{"compound": "Al2MgZr3", "space_group": "P4/mmm, No. 123", "method": "ML-DFT-r2SCAN", "plasma frequency [eV]": 3.6}
{"compound": "Al2SnB2O6F2", "space_group": "I41/amd, No. 141", "system": "substitutional Mg impurity at the Al site", "method": "ML-DFT-HSE06", "remark": "further charges may be stable", "transition level above valence band (0/-1) [eV]": 0.8}
{"compound": "InMo3", "space_group": "P63/mmc, No. 194", "system": "(10-10) surface plane", "method": "ML-BEEF-vdW, on RPBE's structures", "adsorption energy of H by BEEF-vdW [eV]": -0.6}
{"compound": "Al4As2Se3", "space_group": "R-3m, No. 166", "method": "ML-r2SCAN+rVV10", "electron effective mass [electron masses]": 0.4}